Calculated results with some random noise added

{"compound": "zinc-blende GaAs", "system": "Mg–vacancy defect pair (MgGa–VGa)", "method": "approximate HSE06 hybrid DFT", "remark": "Mg_Ga–v_Ga(0) can rearrange into a lower defect; the host may rearrange around Mg_Ga–v_Ga(0); Mg_Ga–v_Ga can rearrange into a lower defect; v_Ga can rearrange into a lower defect", "binding energy of the complex (Mg(Ga)⁻ + V(Ga)⁰ + h⁺ ⇌ (Mg(Ga)-V(Ga))⁰, isolated defects minus complex) [eV]": 0.98}
{"compound": "Cu2O", "space_group": "Pn-3m", "system": "Cl on O's site next to Mg on Cu's site", "method": "approximate HSE06 hybrid DFT", "remark": "Cl_O–Mg_Cu(0) can rearrange into a lower defect; Cl_O–Mg_Cu can rearrange into a lower defect", "binding energy of the complex (neutral defects, isolated defects minus complex) [eV]": 0.67}
{"compound": "α-Al2O3", "system": "C–Mg defect pair (CO–MgAl)", "method": "approximate HSE06 hybrid DFT", "binding energy of the complex (C(O)³⁺ + Mg(Al)⁻ ⇌ (C(O)-Mg(Al))²⁺, isolated defects minus complex) [eV]": 1.84}
{"compound": "quartz (SiO2)", "space_group": "#154", "system": "vacancy–Li defect pair (V(Si)–Li(i))", "method": "approximate HSE06 hybrid DFT", "remark": "the host may rearrange around v_Si–Li_i(-1); the host may rearrange around v_Si(-2)", "binding energy of the complex (V(Si)²⁻ + Li(i)⁺ ⇌ (V(Si)-Li(i))⁻, isolated defects minus complex) [eV]": 4.02}
{"compound": "HfZrO4", "space_group": "Pc", "system": "vacancy of O next to a vacancy of Zr, an ordered alloy", "method": "approximate HSE06 hybrid DFT", "remark": "v_Zr can rearrange into a lower defect", "binding energy of the complex (V(O)⁰ + V(Zr)⁴⁻ ⇌ (V(O)-V(Zr))⁴⁻, isolated defects minus complex) [eV]": 0.1}
{"compound": "3C-GaP", "system": "Te–vacancy defect pair (TeP–VP)", "method": "approximate HSE06 hybrid DFT", "remark": "Te_P–v_P can rearrange into a lower defect; v_P can rearrange into a lower defect", "binding energy of the complex (Te(P)⁺ + V(P)⁺ ⇌ (Te(P)-V(P))²⁺, isolated defects minus complex) [eV]": 0.16}
{"compound": "diamond cubic Si", "system": "Al–Ge defect pair (AlSi–GeSi)", "method": "approximate HSE06 hybrid DFT", "binding energy of the complex (neutral defects, isolated defects minus complex) [eV]": 0.42}
{"compound": "wurtzite GaN", "space_group": "#186", "system": "Mn–O defect pair (MnGa–ON)", "method": "approximate HSE06 hybrid DFT", "binding energy of the complex (Mn(Ga)⁻ + O(N)⁺ ⇌ (Mn(Ga)-O(N))⁰, isolated defects minus complex) [eV]": 0.72}
{"compound": "cubic Sc2O3", "space_group": "Ia-3", "system": "N on O's site next to N on O's site", "method": "approximate HSE06 hybrid DFT", "binding energy of the complex (neutral defects, isolated defects minus complex) [eV]": 1.86}
{"compound": "zinc-blende SiGe", "space_group": "F-43m", "system": "vacancy of Si next to interstitial H, an ordered alloy", "method": "approximate HSE06 hybrid DFT", "binding energy of the complex (Fermi level at the valence band maximum, isolated defects minus complex) [eV]": 1.77}
{"compound": "β-Si3N4", "system": "Si–vacancy defect pair (SiN–VN)", "method": "approximate HSE06 hybrid DFT", "binding energy of the complex (Si(N)⁻ + V(N)⁻ ⇌ (Si(N)-V(N))²⁻, isolated defects minus complex) [eV]": 1.16}
{"compound": "CaF2", "space_group": "Fm-3m", "system": "O on F's site next to O on F's site", "method": "approximate HSE06 hybrid DFT", "binding energy of the complex (O(F)⁰ + O(F)⁰ ⇌ (O(F)-O(F))⁰, isolated defects minus complex) [eV]": 1.33}
{"compound": "monoclinic HfO2", "space_group": "P21/c", "system": "C on O's site next to Ca on Hf's site", "method": "approximate HSE06 hybrid DFT", "binding energy of the complex (C(O)⁻ + Ca(Hf)²⁻ ⇌ (C(O)-Ca(Hf))³⁻, isolated defects minus complex) [eV]": -0.6}
{"compound": "cubic Y2O3", "space_group": "#206", "system": "vacancy–H defect pair (V(O)–H(i))", "method": "approximate HSE06 hybrid DFT", "binding energy of the complex (V(O)⁻ + H(i)⁻ ⇌ (V(O)-H(i))²⁻, isolated defects minus complex) [eV]": 0.06}
{"compound": "cubic diamond (C)", "system": "Si–Si defect pair (SiC–SiC)", "method": "approximate HSE06 hybrid DFT", "binding energy of the complex (Fermi level in the middle of the gap, isolated defects minus complex) [eV]": -3}
{"compound": "β-Ga2O3", "space_group": "#12", "system": "Ca–vacancy defect pair (CaGa–VGa)", "method": "approximate HSE06 hybrid DFT", "remark": "Ca_Ga–v_Ga(+3) can rearrange into a lower defect; the host may rearrange around Ca_Ga–v_Ga(+3); Ca_Ga–v_Ga can rearrange into a lower defect; v_Ga(+2) can rearrange into a lower defect; the host may rearrange around v_Ga(+2); v_Ga can rearrange into a lower defect", "binding energy of the complex (Ca(Ga)⁺ + V(Ga)²⁺ ⇌ (Ca(Ga)-V(Ga))³⁺, isolated defects minus complex) [eV]": 1.42}